Estimates, from a fitted model

Columns: ML-estimated band gap [eV]; ML-estimated formation enthalpy [eV/atom]
Na$_3$AgPb$_3$Se$_8$ | 1.11 -0.57
NaAg$_7$S$_4$ | 1.03 -0.27
Ba$_3$InClO$_4$ | 3.84 -2.70
Cs3Bi1.3Sb0.7Cl9 | 2.85 -1.60
CsCe$_{0.94}$Ga$_{0.06}$CdSe$_3$ | 2.33 -1.59
Na$_2$Ca$_4$B$_4$O$_{11}$ | 6.21 -2.98
K0.3Rb0.7SbP2S6 | 2.77 -0.59
Al$_{0.12}$Ga$_{0.38}$In$_{0.5}$P$_{0.9}$As$_{0.1}$ | 1.93 -0.45